compound	space group	case	theory	result
Pt₂RhY₃	No. 65	(001)-oriented surface	ML-RPBE	RPBE-calculated nitrogen adsorption energy ΔE_N* -0.6 eV
Au₁₀Ag₂Cu₂₁Pd₃	No. 123	(001)-oriented surface	ML-DFT-r2SCAN	r²SCAN adsorption energy of O 2.2 eV
Cr₄Mn₂SrC₂	No. 87	(100)-oriented surface	ML-BEEF-vdW, on RPBE's structures	energy of adsorption Ead of hydrogen at the BEEF-vdW level -0.7 eV
AlBeLiO₃	No. 160	(101̄4)-oriented surface	an ML model of the study of adsorption in HSE06 (starting from r²SCAN's structures)	NH₃ adsorption energy (HSE06) -1.0 eV
Ni₂MgLa₂	No. 127	(001)-oriented surface	ML-RPBE	RPBE-calculated carbon adsorption energy ΔE_C* 2.2 eV
Cu₃Pa	No. 221	(111)-oriented surface	ML-RPBE	RPBE-calculated hydrogen adsorption energy ΔE_H* -0.4 eV
MnPt2Ag	P4/mmm	(001) surface	ML-RPBE	energy of adsorption of OH (GGA-RPBE) 0.5 eV
Ga₃MnTb₂	No. 166	(011̄2)-oriented surface	ML-DFT-r2SCAN	adsorption energy of H₂O calculated with the r²SCAN functional -0.9 eV
MoNi2	R-3m	(01-12) surface	an ML model of the study of adsorption in HSE06+D4 (starting from r²SCAN's structures)	HSE06-D4 Ead of H -1.1 eV
TiMgPN	No. 160	(101̄4)-oriented surface	ML-RPBE	RPBE-calculated hydrogen adsorption energy ΔE_H* -0.3 eV
CaCu₇Ni₇Ge₉Ir₇Rh₃	No. 99	(110)-oriented surface	ML-RPBE	RPBE-calculated hydrogen adsorption energy ΔE_H* -0.7 eV
TlCu3S3	Pm-3n	(211) surface	ML-DFT-r2SCAN	r²SCAN adsorption energy of H -0.2 eV
AgSe₂As	No. 99	(102)-oriented surface	an ML model of the study of adsorption in HSE06 (starting from r²SCAN's structures)	hydrogen adsorption energy calculated with the HSE06 hybrid functional 0.1 eV
Ge₃Sb₄Se₉S₃	No. 161	(112̄0)-oriented surface	an ML model of the study of adsorption in HSE06+D4 (starting from r²SCAN's structures)	HSE06-D4 Ead of S 0.2 eV
Co₇Zn	No. 229	(110)-oriented surface	ML-RPBE	energy of adsorption of OH (GGA-RPBE) -0.2 eV
perovskite yttrium orthochromite	-	(121)-oriented surface	an ML model of the study of adsorption in HSE06+D4 (starting from r²SCAN+rVV10's structures)	CO adsorption energy (HSE06+D4) -1.1 eV
Th₃CN₂	No. 164	(011̄2)-oriented surface	an ML model of the study of adsorption in HSE06+D4 (starting from r²SCAN's structures)	HSE06-D4 Ead of N -1.8 eV
Pd20Sn3B6	Fm-3m	(331) surface	ML-DFT-r2SCAN	r²SCAN adsorption energy of H -0.5 eV
MnFe₇	No. 229	(411)-oriented surface	ML-RPBE	energy of adsorption of CH₃ (GGA-RPBE) 0.4 eV
Zr₄Nb₂Ga₅Si₅Rh₄	No. 8	(001)-oriented surface	ML-DFT-r2SCAN	r²SCAN adsorption energy of H -0.4 eV
PaCu2Ga2	P4/nmm	(001) surface	an ML model of the study of adsorption in HSE06 (starting from r²SCAN's structures)	chlorine adsorption energy calculated with the HSE06 hybrid functional -2.1 eV
Sn₃Bi₂	No. 194	(101̄0)-oriented surface	an ML model of the study of adsorption in HSE06+D4 (starting from r²SCAN's structures)	OH adsorption energy (HSE06+D4) 0.0 eV
ZrMg₄Hf₃O₁₂	No. 167	(112̄0)-oriented surface	an ML model of the study of adsorption in HSE06 (starting from r²SCAN+rVV10's structures)	hydrogen adsorption energy calculated with the HSE06 hybrid functional 0.4 eV
Ti₂AlN₃	No. 160	(011̄2)-oriented surface	ML-RPBE	energy of adsorption of OH (GGA-RPBE) -1.5 eV